Surrogate-model predictions

We ran ML-estimated HSE06 on ruthenium diffusing interstitially in zinc(II) oxide (ZnO) (charge state +1) and found that its migration barrier is 0.97 eV.